SrScSb (space group P4/nmm) was studied in ML-r2SCAN+rVV10, where its cohesive energy per atom with spin-orbit coupling (SOC) equals 3.91 eV atom⁻¹. VBeCs2S4 (space group #70) was studied in ML-r2SCAN+rVV10, where its cohesive energy per atom with spin-orbit coupling (SOC) equals 4.14 eV atom⁻¹. Cu4Te5Ni (space group #38) was studied in ML-r2SCAN, where its cohesive energy per atom with spin-orbit coupling (SOC) equals 3.08 eV atom⁻¹. Within ML-r2SCAN, Ir3TaCa2Si4 (space group #115) is found to have a cohesive energy per atom with spin-orbit coupling (SOC) of 5.75 eV atom⁻¹. Zn3PtCa3 (space group #12) was studied in ML-r2SCAN, where its cohesive energy per atom with spin-orbit coupling (SOC) equals 2.75 eV atom⁻¹. Hf6OsSb2 (space group P-62m) was studied in ML-r2SCAN, where its cohesive energy per atom with spin-orbit coupling (SOC) equals 5.97 eV atom⁻¹. ordered Sr0.5Ba0.5OHBr (space group #38) was studied in ML-r2SCAN, where its cohesive energy per atom with spin-orbit coupling (SOC) equals 4.28 eV atom⁻¹. Within ML-r2SCAN, Al2PtZr2 (space group #12) is found to have a cohesive energy per atom with spin-orbit coupling (SOC) of 5.53 eV atom⁻¹. SnGaAu2Ba (space group #129) was studied in ML-r2SCAN, where its cohesive energy per atom with spin-orbit coupling (SOC) equals 3.65 eV atom⁻¹. DyNdTe2 (space group #186) was studied in ML-r2SCAN+rVV10, where its cohesive energy per atom with spin-orbit coupling (SOC) equals 4.88 eV atom⁻¹. Within ML-r2SCAN, Sn2Pd2Pt6Al (space group Amm2) is found to have a cohesive energy per atom with spin-orbit coupling (SOC) of 4.93 eV atom⁻¹. Within ML-r2SCAN, TaTi6Mo3 (space group P21/m) is found to have a cohesive energy per atom with spin-orbit coupling (SOC) of 5.29 eV atom⁻¹. Within ML-r2SCAN, Zn3Cu13 (space group #38) is found to have a cohesive energy per atom with spin-orbit coupling (SOC) of 3.50 eV atom⁻¹. Zn5Ir2Ca (space group #71) was studied in ML-r2SCAN, where its cohesive energy per atom with spin-orbit coupling (SOC) equals 3.05 eV atom⁻¹. Ag2Rb7K8Cl17 (space group #1) was studied in ML-r2SCAN+rVV10, where its cohesive energy per atom with spin-orbit coupling (SOC) equals 3.27 eV atom⁻¹. Within ML-r2SCAN, SnGaZr4C2 (space group #111) is found to have a cohesive energy per atom with spin-orbit coupling (SOC) of 6.25 eV atom⁻¹. Be2Ni5Ta (space group #65) was studied in ML-r2SCAN, where its cohesive energy per atom with spin-orbit coupling (SOC) equals 5.10 eV atom⁻¹. Within ML-r2SCAN, ZnPtTa2 (space group #25) is found to have a cohesive energy per atom with spin-orbit coupling (SOC) of 5.83 eV atom⁻¹. Mn3InSb2 (space group Cmcm) was studied in ML-r2SCAN, where its cohesive energy per atom with spin-orbit coupling (SOC) equals 2.91 eV atom⁻¹. Ga4W3Sc2 (space group #14) was studied in ML-r2SCAN, where its cohesive energy per atom with spin-orbit coupling (SOC) equals 4.89 eV atom⁻¹. Within ML-r2SCAN, CuLa6Ba2 (space group #225) is found to have a cohesive energy per atom with spin-orbit coupling (SOC) of 3.39 eV atom⁻¹. Within ML-r2SCAN+rVV10, Si6PTe3S2 (space group C2/m) is found to have a cohesive energy per atom with spin-orbit coupling (SOC) of 3.86 eV atom⁻¹. Within ML-r2SCAN, Au4MoBa2Ge3 (space group #115) is found to have a cohesive energy per atom with spin-orbit coupling (SOC) of 3.94 eV atom⁻¹. Within ML-r2SCAN+rVV10, IrTb5Te4 (space group #139) is found to have a cohesive energy per atom with spin-orbit coupling (SOC) of 5.16 eV atom⁻¹. MgIr2Zn3Si2 (space group P3m1) was studied in ML-r2SCAN, where its cohesive energy per atom with spin-orbit coupling (SOC) equals 4.01 eV atom⁻¹. BiAuHf (space group #139) was studied in ML-r2SCAN, where its cohesive energy per atom with spin-orbit coupling (SOC) equals 4.12 eV atom⁻¹. Co2ZnSb (space group #225) was studied in ML-r2SCAN, where its cohesive energy per atom with spin-orbit coupling (SOC) equals 3.23 eV atom⁻¹. Within ML-r2SCAN+rVV10, RuCu2Ta3Se12 (space group #131) is found to have a cohesive energy per atom with spin-orbit coupling (SOC) of 4.45 eV atom⁻¹. OsCu2Zn4Lu2O10 (space group #160) was studied in ML-r2SCAN, where its cohesive energy per atom with spin-orbit coupling (SOC) equals 4.96 eV atom⁻¹. IrPtBa2O6 (space group #157) was studied in ML-r2SCAN, where its cohesive energy per atom with spin-orbit coupling (SOC) equals 5.05 eV atom⁻¹. Within ML-r2SCAN+rVV10, Zn16Mg2P6Se9 (space group #6) is found to have a cohesive energy per atom with spin-orbit coupling (SOC) of 2.89 eV atom⁻¹. Sn5Pd3Sr2 (space group #36) was studied in ML-r2SCAN, where its cohesive energy per atom with spin-orbit coupling (SOC) equals 3.77 eV atom⁻¹.